Machine-learning estimates, not calculations

At the ML-estimated r2SCAN+rVV10 level, a film of tetragonal Ta₂Ni(110) on cubic SrMg(110) shows a work of interfacial separation of 2.48 J/m^2.